Estimates for ideal, clean interfaces

compound & theory & remark & work of separation [J/m²] \\
\hline
film of orthorhombic CuTe(001) on orthorhombic Rb$_{2}$P$_{3}$(111) & ML-r²SCAN+rVV10 & this method failed a lab check: work of separation & 0.5 \\
film of tetragonal MoO$_{2}$(101) on orthorhombic CsS(011) & ML-r²SCAN+rVV10 & this method failed a lab check: work of separation & 0.5 \\
film of tetragonal MnIr(110) on cubic KBr(110) & ML-r²SCAN+rVV10 & this method failed a lab check: work of separation & 0.59 \\
film of orthorhombic Cu$_{3}$Sn(100) on C15 LuIr$_{2}$(110) & ML-r²SCAN+rVV10 & - & 3.25 \\
Ce(111)/MoC(10$\bar{1}$0) & ML-r²SCAN+rVV10 & this method has passed no lab check, and failed one on pairs that react & 4.36 \\
Fm-3m HfC(100) on Pm-3m SrTiO3(110) & ML-r²SCAN+rVV10 & this method failed a lab check: work of separation & 1.55 \\
Pnma Cr3C(011) on Pnma BaBr2(001) & ML-r²SCAN+rVV10 & this method failed a lab check: work of separation & 1.36 \\
film of orthorhombic In$_{4}$Se$_{3}$(010) on cubic MgAl$_{2}$O$_{4}$(100) & ML-r²SCAN+rVV10 & - & 0.97 \\
film of cubic HoTl(100) on orthorhombic V$_{3}$B$_{4}$(001) & ML-r²SCAN+rVV10 & - & 3.53 \\
P4132 Ta3Al2C(100) on C2/m TaAs2(20-1) & ML-r²SCAN+rVV10 & - & 2.88 \\
film of orthorhombic V$_{3}$B$_{4}$(110) on L10 NbIr(110) & ML-r²SCAN+rVV10 & - & 4.99 \\
film of 1T'-MoTe$_{2}$(001) on tetragonal TiAl(001) & ML-r²SCAN+rVV10 & - & 2.08 \\